Estimates, from a fitted model

For each compound: ML-estimated energy gap [electron-volts]; ML-estimated heat conductivity [W/(m K)]
NaP2I3O13 is 4.15 1.28
HBr3 is 2.47 0.90
Ba0.59Sr0.41Si2 is 1.21 14.1
B5ClO7 is 7.31 5.6
In4BrO4F3 is 3.60 3.94
Cs0.85Rb0.15InSe2 is 2.64 0.61
NaMn0.85Mg0.15PO4 is 5.12 2.26
NaAuBr4 is 1.97 0.54
Ni2Os3O8 is 0.53 8.9
KNi0.5Mn0.5Sb is 0.31 2.66
Hf1.6Sn0.4O4 is 5.32 4.67
Ga1.65Ag0.17Se2.83 is 2.03 1.61
BHo(TeO3)3 is 3.91 1.26
Y2(TeO4)3 [C2/c, no. 15] is 3.45 4.26
Ge0.05Ti0.95O2 is 3.25 5.4
GeAsPd is 0.73 11.1
KBi3Se5 is 0.48 0.70
Cs2As is 0.51 0.52
MnCN2 (manganese(II) carbodiimide) is 3.50 8.7
Bi0.0001O3SrZr0.9999 is 5.59 5.3
Ga0.99Be0.01As [F-43m, no. 216] is 1.43 24.6
NaMoAsO6 is 3.19 3.34
Mn5O4S4 is 1.86 3.13
KH3Mo2O6 is 2.47 3.26
SrSe0.75O0.25 is 3.54 3.32
Ce0.9Nd0.1N is 1.02 5.1
Na2Sn2Cd3Se8 is 2.00 0.92
InTe0.25Se0.75 is 1.07 2.16
Ba3AlSe4Cl0.96Br0.04 is 3.42 0.73
SiBr2.92I0.08 is 4.71 0.99
As0.12P0.88 is 0.24 11.3
As0.8P0.2I3 is 2.18 0.53